Surrogate-model predictions

We ran ML-predicted r²SCAN+rVV10 on Pm-3m LuPd(110)/Pnma NaMgF3(001) (remark: this method failed a lab check: work of separation) and found that its ideal work of separation is 0.92 J m⁻². We ran ML-predicted r²SCAN+rVV10 on C54-type TiSi2(001) with a Ca(001) overlayer (remark: this method has passed no lab check, and failed one on pairs that react) and found that its ideal work of separation is 1.72 J m⁻². When WSi2(101) with a Nb(110) overlayer is calculated with ML-predicted r²SCAN+rVV10 (remark: this method has passed no lab check, and failed one on pairs that react), the ideal work of separation is 4.19 J m⁻². We ran ML-predicted r²SCAN+rVV10 on TaSi2(0001) with a Sc(0001) overlayer (remark: this method has passed no lab check, and failed one on pairs that react) and found that its ideal work of separation is 3.98 J m⁻². We ran ML-predicted r²SCAN+rVV10 on I4/mmm In(110)/I4/mmm Ca4P2O(001) (remark: this method failed a lab check: work of separation) and found that its ideal work of separation is 0.8 J m⁻². When Fm-3m Th(111)/Pnma CaH2(001) is calculated with ML-predicted r²SCAN+rVV10 (remark: this method failed a lab check: work of separation), the ideal work of separation is 1.4 J m⁻². We ran ML-predicted r²SCAN+rVV10 on CoSi(110) with a Ta(110) overlayer (remark: this method has passed no lab check, and failed one on pairs that react) and found that its ideal work of separation is 4.2 J m⁻². When Pnma GdAlO3(110) on R-3m GaGeTe(0001) is calculated with ML-predicted r²SCAN+rVV10, the ideal work of separation is 0.34 J m⁻². We ran ML-predicted r²SCAN+rVV10 on I4/mmm TiH2(101) on C2/c V2Se9(110) (remark: this method failed a lab check: work of separation) and found that its ideal work of separation is 1.07 J m⁻². When R3m GeTe(11-20)/Pnnm CaCl2(100) is calculated with ML-predicted r²SCAN+rVV10, the ideal work of separation is 0.21 J m⁻². We ran ML-predicted r²SCAN+rVV10 on Pm-3m TmMg(100)/Fm-3m TiC(100) and found that its ideal work of separation is 2.55 J m⁻². We ran ML-predicted r²SCAN+rVV10 on Cmcm HfTe5(010) on Fm-3m VH2(111) and found that its ideal work of separation is 0.42 J m⁻². We ran ML-predicted r²SCAN+rVV10 on F-43m BP(110)/R-3m KLaO2(10-14) and found that its ideal work of separation is 0.61 J m⁻². When Fm-3m ScAs(100)/Pbam Ru5Si3(110) is calculated with ML-predicted r²SCAN+rVV10, the ideal work of separation is 2.9 J m⁻². When Fm-3m Al(110)/P6_3/mmc AgAlO2(10-10) is calculated with ML-predicted r²SCAN+rVV10 (remark: this method failed a lab check: work of separation), the ideal work of separation is 2.13 J m⁻². We ran ML-predicted r²SCAN+rVV10 on Im-3m Na(100) on P63/mmc YSF(10-10) (remark: this method failed a lab check: work of separation) and found that its ideal work of separation is 0.56 J m⁻². We ran ML-predicted r²SCAN+rVV10 on P4/mmm TiAl(101) on Pnma LaGaO3(110) (remark: this method failed a lab check: work of separation) and found that its ideal work of separation is 2.04 J m⁻². We ran ML-predicted r²SCAN+rVV10 on Fm-3m Pt(110)/Fm-3m ZrC(100) and found that its ideal work of separation is 3.74 J m⁻². We ran ML-predicted r²SCAN+rVV10 on P-3m1 TiS2(0001)/Fm-3m K2O(111) and found that its ideal work of separation is 0.53 J m⁻². We ran ML-predicted r²SCAN+rVV10 on P6_3/mmc Cr2AlC(10-10)/Pa-3 ZnSe2(110) (remark: this method failed a lab check: work of separation) and found that its ideal work of separation is 1.55 J m⁻². We ran ML-predicted r²SCAN+rVV10 on Im-3m Li(110)/R-3c Cr2O3(0001) (remark: this method failed a lab check: work of separation) and found that its ideal work of separation is 3.49 J m⁻². When Fm-3m LaH2(111)/P6_3/mmc Be(0001) is calculated with ML-predicted r²SCAN+rVV10, the ideal work of separation is 2.05 J m⁻². We ran ML-predicted r²SCAN+rVV10 on P6/mmm TaB2(10-12)/I4/mmm ZrAl3(001) and found that its ideal work of separation is 3.33 J m⁻². We ran ML-predicted r²SCAN+rVV10 on Pm-3n Nb3Pt(100)/Imm2 Cu2GeTe3(101) and found that its ideal work of separation is 3.2 J m⁻².